At the ML-r²SCAN level, orthorhombic Nb2In12Pd2Pt4Au (#38) shows a shear modulus of 41.4 GPa. At the ML-r2SCAN+rVV10 with HSE06 band edges level, S on the Mn site (S_Mn) in monoclinic Zn4MnS5 (#8) (remark: further charges may be stable) shows a transition level ε(0/−) measured from the VBM of 1.84 eV. At the ML-r²SCAN level, calcium dissolved at low concentration in cubic Pd (#213) shows a solution energy referenced to the solute's elemental chemical potential of -1.93 eV. At the ML-r2SCAN+rVV10 level, amorphous Si28Al4.2Mg2.8O65 (remark: a learned potential made the glass) shows an elastic modulus of 74 GPa. According to ML-r2SCAN+rVV10 with HSE06 band edges, W2C(010) on a Sr2Sn(101) substrate (remark: this method failed a lab check) has a Schottky barrier height for electrons of 0.18 eV. According to ML-r2SCAN+rVV10, orthorhombic EuBiP2O2 (#35) has a formation energy from the elements of -1.60 eV per atom. At the ML-r2SCAN+rVV10 level, rhombohedral ordered K0.625Rb0.375Cl (#166) shows an effective mass of holes of 4.2 mₑ. According to ML-RPBE, the (11-20) hexagonal ZrTaN3 surface (#185) has an E_ads(H) from RPBE of -0.28 eV. According to ML-r²SCAN, the (Sr_C + C_Sr) defect complex in rhombohedral ordered Sr0.5Ca0.5CO3 (#148) (charge: 0) has a total energy change on exchanging the positions of two nearby atoms of 5.35 eV. At the ML-r²SCAN level, monoclinic Y2ZrGeTe6 (#8) shows a Tr(κL)/3 of the isotopically pure material at 300 K (BTE, r2SCAN functional) of 1.50 W/mK. At the ML model of the study of a defect (r2SCAN, against HSE06's band edges) level, a W dopant on an In site (W_In) in monoclinic ordered In0.25Al0.75N (#6) (remark: further charges may be stable) shows a defect formation energy for a midgap Fermi level, minimized over the allowed atomic chemical potentials of 1.32 eV. At the ML-r2SCAN+rVV10 level, rhombohedral HgIn2GdCl6 (#146) shows an effective mass of holes of 2.96 mₑ. At the ML-HSEsol level, cubic BeZn3Te4 (#215) (remark: without LO-TO splitting) shows a highest-frequency Γ mode without LO–TO splitting of 431 cm⁻¹. According to ML-r2SCAN+rVV10, Ge3S2O4 (P-1) has an average linear thermal expansion coefficient at 300 K of 12.5 ppm/°C. At the ML-GGA-PBEsol level, orthorhombic Ca21Ni12Ag7Ge40 (#20) shows a formation energy from the elements of -0.52 eV per atom. At the ML-HSE level, tetragonal FrMgPO4 (#131) shows an estimated bandgap energy of 5.83 eV.